Machine-learning estimates for known or invented materials (not calculations):

## AgGaGe2P4 (No. 121), (1 0 1) surface
ML-r2SCAN results
specific surface energy: 0.73 J/m2

## interface of Si0.03125Ge0.875Sn0.09375 with Si0.5625Ge0.4375 on Si0.25Ge0.75(001)
ML-HSE06 + spin-orbit coupling results
remark: this method failed a lab check
E_v(first layer) - E_v(second layer): 0.62 eV

## chromium arsenide CrAs (No. 194), (10-10) surface
ML-r2SCAN results
specific surface energy: 1.34 J/m2

## BaAu2SnSeS3 (No. 1)
ML-r²SCAN and r²SCAN+rVV10 results
high-frequency dielectric constant: 6.59

## ZnW2O6 (Cc)
ML-r²SCAN+U results
conduction-band effective mass: 1.97 m₀

## Sc0.6Y0.4O1.5 on a 4H-SiC substrate
ML-r²SCAN with hybrid band edges results
remark: a learned potential made the glass; this method failed a lab check
conduction-edge offset (insulator minus the semiconductor): 0.38 eV

## Hg(PF6)I (No. 1)
ML-r²SCAN+rVV10 results
hole effective mass m_p*: 3.7 m₀

## Na2Sm2Se3S (No. 187), (11-20) surface
ML-r2SCAN results
specific surface energy: 0.69 J/m2

## amorphous Al0.49Si0.29Li0.22O1.425
ML-r²SCAN+rVV10 results
remark: a learned potential made the glass
elastic modulus: 98 GPa

## manganese cobalt phosphide MnCoP8 (No. 15)
ML-r²SCAN+rVV10 results
remark: without LO-TO splitting
highest Γ-point phonon frequency: 500 cm⁻¹

## lithium tantalum niobium oxide Li2TaNbO6 (No. 146), N substituting for O, in the growth that favours it most
ML-r²SCAN with HSE06 band edges results
remark: further charges may be stable
formation energy ΔE_f with the Fermi level at the center of the bandgap: 2.21 eV

## calcium cesium nitride CaCs7N10 (No. 1), (1 0 2) surface
ML-r2SCAN results
specific surface energy: 0.18 J/m2